These calculated values have been blurred a little, so none is exact

approximate HSE06 run on beta-Ga2O3 (space group C2/m), In replacing a Ga atom paired with N at an O site finished: binding energy for all-neutral constituents = 0.03 eV